All values below are estimates from a machine-learned model of what the named method would give, not calculations or measurements. Some random noise has been added.

Turning to the Be(0001)/Nb-ended aluminium diboride-type NbB2(0001) junction incorporating an amount of Ti equivalent to 0.46 ML (remark: this method has passed no lab check, and failed one on pairs that react), the ML-estimated r²SCAN+rVV10 relaxed separation work amounts to 3.8 J/m2.
The short answer is that the ML-estimated r²SCAN segregation energy (minimum dopant energy over interface sites minus its energy within the semiconductor) for a single As atom replacing Si at the interface of YAs on Si(001) (remark: an idealized interface) is -1.0 eV.
Property: association energy (isolated defects minus complex) for neutral pair from neutral constituents; system: a N–Ta defect pair (N$_{i}$–Ta$_{i}$) in germanium; ML-estimated HSE value: about 2.6 eV.
The value we adopt for the ML-estimated HSE interstitial binding energy (relative to the existing neutral cluster and a distant neutral interstitial, positive if bound) of diamond-cubic Ge (Fd-3m) containing one C atom in an interstitial position attached to a vacancy whose nearest neighbours include one Al is about 4.7 eV.
The ML-estimated r²SCAN value of the relaxed adhesion energy (work per area to split the interface, minimized over which surface keeps the impurity) for the In(101)-on-ζ-Fe2N-type Mo2C(111) interface carrying 9.2 atoms of N per square nanometre (remark: not checked against measurements) is 1.0 J/m2.
The ML-estimated r²SCAN prediction for the bulk-to-interface transfer energy (dopant energy at the best interface site minus that in the semiconductor) of the Ni3Si/SiGe(001) heterointerface hosting C at a site normally held by Si (remark: an idealized interface) is about -0.3 eV.
System: interstitial Fe added to the vacancy-dopant cluster In3V in Si-I; functional: ML-estimated HSE; interstitial binding energy (relative to the existing neutral cluster and a distant neutral interstitial, positive if bound): 1.9 eV.
ML-estimated HSE | Mn on Si's site next to Se on Ge's site in zinc-blende SiGe (F-43m, an ordered alloy) | pair binding energy (positive if bound) for neutral defects | about 2.3 eV
The short answer is that the ML-estimated HSE binding energy for neutral pair from neutral constituents (positive if bound) for Fe on Al's site next to interstitial Zn in wurtzite AlN (P63mc) is about 3.60 eV.
In ML-estimated HSE, the binding energy (positive if they attract) (between neutral defects) associated with the sulfur–carbon complex (S_{O}–C_{i}) in m-HfO2 is 0.1 eV.
Turning to a substitutional Bi atom complexed with a substitutional Ta atom (Bi_Ge–Ta_Ge) in germanium (Ge), the ML-estimated HSE binding energy (neutral defects, > 0 is attractive) amounts to 0.4 eV.
This section concerns an interstitial Zr atom at the buried interface of Ta2Co (relaxed from COD 1524529)-covered Si(001) (remark: an idealized interface), whose segregation energy (minimum dopant energy over interface sites minus its energy within the semiconductor) in ML-estimated r²SCAN is about -2.60 eV.
Our ML-estimated r²SCAN estimate of the work of adhesion (energy per area to part the interface into relaxed surfaces, leaving the impurity where the energy is lower) for Ag(001) bonded to Ti-ended 211 MAX-type Ti2SC(0001) with an amount of H equivalent to 2/3 ML in between (remark: not checked against measurements) is 1.71 J/m2.
When Ge containing interstitial Pd attached to the vacancy-centred SV cluster is treated with ML-estimated HSE, the interstitial binding energy (relative to the existing neutral cluster and a distant neutral interstitial, positive if bound) is 2.89 eV.
ML-estimated r²SCAN film-substrate work of separation (including relaxation, with the impurity remaining on the surface where it is more stable) for Ti(0001)/rock salt-type ScN(001) with B at a coverage of 0.40 ML between film and substrate (remark: not checked against measurements): 2.55 J/m2.
If you need the solute segregation energy (energy with the dopant at its preferred interface site less that with it in the semiconductor) for an extra Mo atom between lattice sites at the interface of Si(111) with an overlayer of CoSi (FeSi type) (remark: an idealized interface), ML-estimated r²SCAN gives about -2.30 eV.
For the vacancy-gold pair (V_O–Au_i) in θ-Al2O3 (#12), ML-estimated HSE gives the binding energy (positive if they attract) (between neutral defects) as 7.12 eV.
With exchange and correlation described by ML-estimated r²SCAN, the best-site segregation energy for the Sc/SiGe(001) interface with the Bi_Si substitutional defect (remark: an idealized interface) is -0.92 eV.
